# Output of a DFT surrogate for possibly hypothetical materials (not calculations)

tetragonal BeHg₂Cu₅Ge₂Te₁₀(001) surface (I4̄); ML-RPBE; CO adsorption energy using the revised PBE functional of Hammer, Hansen and Nørskov -0.40 eV
hexagonal Al (aluminium) (P6₃/mmc), dilute Ir solute; ML-r²SCAN; solution energy referenced to the solute's elemental chemical potential -2.19 eV
orthorhombic Cr₃Ru₃Hf₂ (Pmmm); ML-r²SCAN; estimated energy band gap 0.00 eV
amorphous Si65Al35 oxynitride with 28% N; ML-HSE06 (remark: a learned potential made the glass); estimated E_gap (incl. tail states) 4.70 eV
a-Nb₁₇Te₄₃Ga₄₀; ML-r²SCAN+rVV10 (remark: a learned potential made the glass); ΔE_f -0.23 eV/atom
hexagonal SrMnO₃ (strontium manganese trioxide) (P6₃cm), (112̄0) face; ML-r²SCAN; ionization potential (IP) 4.66 eV
orthorhombic Ru₄Al₁₈Mg (F222); ML-r²SCAN; average linear thermal expansivity at T = 300 K 9.8 ×10⁻⁶ K⁻¹
cubic Pd₆YO₈(110) surface (Fm3̄m); ML-r²SCAN; vacuum work function 4.89 eV
Be9Si4Hg3Te8As8 (Pmma); ML-HSE06; estimated energy band gap 1.28 eV
BL OsTeCl; ML-r²SCAN+rVV10 (remark: this method failed a lab check); work of separation 0.326 J/m^2
hexagonal Zn₄KSbO₇ (P6₃mc); ML-r²SCAN; m_h* 3.12 m_0
Rb3Na3InMoF12 (P-1); ML-r²SCAN+U (remark: without LO-TO splitting); ω_max(Γ) 531 cm^-1
monoclinic Na₂CrF₈ (P2₁/c); ML-r²SCAN+U (remark: without LO-TO splitting); ω_max(Γ) 721 cm^-1
orthorhombic SnNi₃Ge(001) surface (Pmma); ML-r²SCAN; vacuum work function 4.59 eV
trigonal HfLiSe₂(101̄3) surface (P3̄m1); ML-r²SCAN+rVV10; surface energy per unit area 0.70 J/m^2
magnesium(101̄0)/single-layer antimonene contact; ML-r²SCAN+rVV10; ideal work of separation (unrelaxed) 0.63 J/m^2
cubic Si₃C₅ (P4̄3m), Al atom occupying a C lattice site (Al_C), growth conditions most conducive to defect formation; ML-r²SCAN with HSE06 band edges (remark: further charges may be stable); defect formation energy with E_F halfway between the VBM and CBM 6.15 eV
Zr4S7F (P63mc); ML-r²SCAN; estimated energy band gap 0.00 eV
tetragonal Ba₄SbAsO (I4mm); ML-r²SCAN and r²SCAN+rVV10; static k value 26.9
CrO2Cl2 (Pmn21); ML-HSE06; optical permittivity ε_opt 3.15
tetragonal MgLi₂H₄ (I4/mmm), Mg self-interstitial (Mgᵢ); ML-HSE06 (remark: further charges may be stable); ε(+1/0) − E_v 3.55 eV
Al(Tc) alloy at 900 K; ML-r²SCAN; free energy change per solute atom on segregation from the bulk to grain boundaries -0.27 eV
Sn4MoAs2O16 (Cmcm); ML-r²SCAN; electron effective mass m* 0.67 m_0
La4Y6Ni15Sb20Pd5 (Cm); ML-r²SCAN; ω_p 2.63 eV